Machine-learning estimates, not calculations

{"compound": "Y₂SiO₅(101̄) on top of Sr₃SiO₅(101)", "method": "estimated r²SCAN+rVV10", "work of interfacial separation [J/m2]": 1.51}